Machine-learning estimates for possibly hypothetical materials (not calculations):

Compound	Symmetry	Theory	Reflectivity at 650 nm [%]
orthorhombic SrCu5P3	Cmcm	ML-DFT-r2SCAN	32.9
Sc3Sr3Pd2Au	P-62m	ML-DFT-r2SCAN	57.0
Pd9AgBi2	P4/mmm	ML-DFT-r2SCAN	65.7
cubic HfZnNiAl	F-43m	ML-DFT-r2SCAN	49.6